Machine-learning estimates for known or invented materials (not first-principles results):

ML-r²SCAN gives monoclinic LiTl2CoF6 (No. 15) a shear modulus of 20.5 GPa.
ML-r²SCAN gives Na2Zn8Si3Rh4S21 (Cmm2) a shear modulus of 28.5 GPa.